Properties predicted by machine learning for possibly hypothetical materials (not simulated directly)

formula, symmetry, case, functional, remark, result
ordered Mg0.25Cd0.75S, "P-4m2, no. 115", -, ML-r2SCAN meta-GGA, -, r2SCAN-calculated ε_inf 4.95
Co89Fe4B7 metallic glass (at.%), -, -, ML-r2SCAN meta-GGA, a learned potential made the glass; the modulus is about 15% above a fully relaxed glass's, modulus of elasticity 158 GPa
Pr2Ni2In, "Cmmm, no. 65", -, ML-r2SCAN meta-GGA, -, resistivity ρ at 300 K 28.1 uOhm cm
a-Sc0.7Si0.3O1.65 on top of single-layer WSe2, -, -, ML-r2SCAN with hybrid band edges, a learned potential made the glass; this method failed a lab check, CBO (Sc0.7Si0.3O1.65 minus WSe2) 1.90 eV
SnIr3O8, "Immm, no. 71", -, ML-r2SCAN meta-GGA, -, direction-averaged coefficient of linear thermal expansion (CLTE) at 300 K 3.7 ×10⁻⁶ K⁻¹
SrIr2Si2, "P21/c, no. 14", "neutral point defect V(Si), Si-rich", ML-r2SCAN meta-GGA, -, formation energy 3.74 eV
Er2Hf2O7, C2/m, "(31-1) surface, from the bulk band edges", ML-HSE06 hybrid DFT, 4f levels left out, E_vac − E_VBM 7.59 eV
K2PdSi5S12, "C2/m, no. 12", point defect K(S), ML-DD-RSH-CAM, further charges may be stable, trap level E_t − E_v (−/0) 2.98 eV